Neural-network predictions for known or invented materials (not simulated directly)

Task: estimate the ML-r²SCAN result for a crystalline Nb3HfC4/a-Al2O3 gate stack, with 4.5 O/nm² at the interface (remark: a learned potential made the glass).
Answer: unrelaxed work of separation 2.49 J/m²

Q: What does ML-r²SCAN give for Sr2IrNb3 (Cm)?
A: The energy of formation is -0.02 eV per atom.

Task: estimate the ML-r2SCAN+rVV10 result for orthorhombic SrSnO3(010) with an orthorhombic ZnSb(100) overlayer (remark: this method failed a lab check).
Answer: work of separation 0.93 J/m²

Q: What does ML-r²SCAN give for the neutral Ti vacancy (VTi) in Pb3Ti2O7 (Imm2, no. 44) (Ti-rich conditions)?
A: The defect formation energy is 12.00 eV.